All results below come from a machine-learned surrogate that estimates what the named method would give; none is a calculation or measurement. Some random noise has been added.

ML-HSE06 | the defect in germanium made by adding one W atom in an interstitial position to a single P2V defect (remark: all defects neutral) | stepwise interstitial binding energy | 3.4 eV
Checked the ML-HSE06 neutral-interstitial binding energy for a single N interstitial attached to a monovacancy with one As substituted in its first shell in Si and got about 4.08 eV.
As for the N interstitial and one Re atom in place of a host Si atom in adjacent positions in the Si lattice, the pair binding energy (neutral charge states, negative if unbound) with ML-HSE06 comes out at about 1.8 eV.
The ML-HSE06 value of the binding energy (neutral pair relative to its separate neutral parts, positive if bound) for a single Ca atom replacing Si paired with substitutional Cu at nearest-neighbour distance in Si (Fd-3m) is 2.2 eV.
Turning to P at a site normally held by Ge in the first coordination shell of Co on the Si sublattice in SiGe, ordered as zinc blende (the real alloy is random), the ML-HSE06 defect binding energy (pair and separate parts all uncharged, positive means bound) amounts to 1.70 eV.
Note that the ML-HSE06 binding energy for a defect pair in SiGe with Be substituting for Ge next to one Co atom in place of a host Si atom (remark: all defects neutral) is 0.26 eV.
The neutral-state binding energy for a pair of adjacent defects in silicon comprising the Mo_i defect and interstitial S, according to ML-HSE06, is 0.64 eV.
Result for Ti at an interstitial site and substitutional Pt on neighbouring sites in Ge (remark: all defects neutral), ML-HSE06 level, pairwise binding energy: 2.1 eV.
Estimated incremental interstitial binding energy for Ge (Fd-3m) containing Cr at an interstitial site attached to a vacancy decorated with one Se on adjacent substitutional sites (remark: all defects neutral) (ML-HSE06): 2.9 eV.
Estimated defect binding energy (pair and separate parts all uncharged, positive means bound) for the first-neighbour pair formed by an extra Cr atom between lattice sites and an interstitial Pt atom in SiGe, ordered as zinc blende (the real alloy is random) (ML-HSE06): 0.85 eV.
For a vacancy with two C and one Si on neighbouring lattice sites in germanium, the overall cluster binding energy (all species neutral, positive when more stable than the fully separated parts) at the ML-HSE06 level of theory is 0.05 eV.
